# A fitted model's guesses (not calculations)

We ran ML-r²SCAN+rVV10 on monolayer WSSe (S side down) contacted by Zn(0001) and found that its rigid work of separation is 0.45 J/m2. We ran ML-r²SCAN+rVV10 on monolayer ZrNCl contacted by Cd(0001) and found that its rigid work of separation is 0.36 J/m2. When monolayer SnO contacted by HfTe<sub>2</sub> is calculated with ML-r²SCAN+rVV10, the rigid work of separation is 0.20 J/m2. When monolayer MoTe<sub>2</sub> contacted by Nb(110) is calculated with ML-r²SCAN+rVV10, the rigid work of separation is 1.54 J/m2. When monolayer SnO on ZrSiTe is calculated with ML-r²SCAN+rVV10, the rigid work of separation is 0.39 J/m2. When monolayer phosphorene contacted by NiTe<sub>2</sub> is calculated with ML-r²SCAN+rVV10, the rigid work of separation is 0.34 J/m2. We ran ML-r²SCAN+rVV10 on monolayer PtSe<sub>2</sub> contacted by RuAl(110) and found that its rigid work of separation is 1.81 J/m2. When monolayer α-In<sub>2</sub>Se<sub>3</sub> (tetrahedral In down) contacted by TaN(100) is calculated with ML-r²SCAN+rVV10, the rigid work of separation is 2.85 J/m2.